| compound | method | Gibbs free energy of grain boundary segregation [eV] |
|---|---|---|
| Cu(Li) alloy at 500 K | ML-DFT (r2SCAN) | -0.25 |
| In in Mo at 500 K | ML-DFT (r2SCAN) | -0.95 |
| Si in hcp Co at 400 K | ML-DFT (r2SCAN) | -0.28 |
| Y in Al at 750 K | ML-DFT (r2SCAN) | -0.91 |